README: all listed values are machine-learned estimates of what the stated method would give and should not be cited as calculations or measurements. Some random noise has been added.

The predicted segregation energy (negative when the best interface site is more stable than a site inside the semiconductor) for an interface between W and Si(110) containing interstitial Sc (remark: an idealized interface), using ML-estimated r2SCAN, is -2.84 eV.
At the ML-estimated HSE06 level, the pair dissociation energy (energy needed to split the neutral pair into isolated neutral defects) for a single Ta interstitial in the first coordination shell of Ge occupying one La site in rhombohedral LaAlO3 is 5.5 eV.
System: the nearest-neighbour configuration of the Si-on-O substitution and substitutional As on the O site in bixbyite Sc2O3; functional: ML-estimated HSE06; neutral-state binding energy: about 1.83 eV.
ML-estimated r2SCAN+rVV10 puts the film-substrate work of separation (including relaxation, with the impurity remaining on the surface where it is more stable) for the Sn(100)-on-ZnAl2O4(001) (spinel structure) interface carrying a sheet density of 1.2e15 N atoms per cm² (remark: this method failed a lab check: a work of adhesion's change between two substrates) at about 0.4 J/m2.
ML-estimated r2SCAN dopant segregation energy (positive if the dopant prefers the semiconductor interior to every interface site) for one O atom in an interstitial position at the buried interface of VRh3-covered Si(111) (remark: an idealized interface): -0.5 eV.
For Ta at an interstitial site at the interface of Si(110) with an overlayer of Mg (remark: an idealized interface), the ML-estimated r2SCAN interface segregation energy (referenced to the dopant inside the semiconductor, negative if the best interface site attracts it) is -1.52 eV.
For Mg occupying one Mo site adjacent to the V_Se defect in monolayer MoSe2, ML-estimated HSE06 gives the pair dissociation energy (energy needed to split the neutral pair into isolated neutral defects) as 2.35 eV.
